{"compound": "Fe in Cu at 700 K", "method": "ML-r²SCAN", "Gibbs energy of GB segregation [eV]": -0.1}
{"compound": "amorphous Si40Ge8Te52", "method": "ML-r2SCAN+rVV10", "remark": "a learned potential made the glass", "energy of formation ΔE_f [eV/atom]": 0.1}
{"compound": "AgH₃O₅S", "space_group": "Pna2₁", "system": "V(H) center", "method": "ML-HSE06", "remark": "further charges may be stable", "acceptor level (-/0) above E_v [eV]": 1.0}
{"compound": "Sr3CaB2O6", "space_group": "Cm", "method": "ML-r2SCAN and HSE06", "static dielectric constant": 11}
{"compound": "CaAg2GeSe4", "space_group": "P-42m", "method": "ML-r²SCAN", "E_form [eV/atom]": -0.7}
{"compound": "β-AlGaO₃/β-Al₀.₇₅In₀.₂₅GaO₃ heterojunction on β-Al₀.₅In₀.₂₅Ga₁.₂₅O₃(001)", "method": "an ML model of a dielectric-dependent hybrid + spin-orbit coupling", "remark": "this method failed a lab check", "CBO (second layer relative to the first layer) [eV]": -0.4}
{"compound": "TiO₂ (110) [P4₂/mnm] covered by hexagonal La (0001)", "method": "ML-r2SCAN+rVV10 with HSE06 band edges", "remark": "this method failed a lab check", "φ_Bn [eV]": 0.3}
{"compound": "Sm4Ge2O7Se3", "space_group": "I41/amd", "method": "ML-r2SCANh", "static dielectric constant": 19}
{"compound": "AgLiSc₂Se₄", "space_group": "Pmm2", "method": "ML-HSE06", "estimated E_gap [eV]": 1.6}
{"compound": "CuIn2O4", "space_group": "I-42d", "method": "ML-r2SCAN, quasi-harmonic to first order", "mean linear thermal expansion coefficient at 300 K from r2SCAN [ppm/°C]": 6}
{"compound": "Sr(111) on Hf-ended SrHfO3(101) (orthorhombic perovskite structure)", "method": "ML-r2SCAN+rVV10 with HSE06 band edges", "φ_Bn [eV]": 0.9}
{"compound": "Mg₃Na₃Se₇Ta", "space_group": "I-43m", "method": "ML-r²SCAN", "bulk modulus B [GPa]": 36}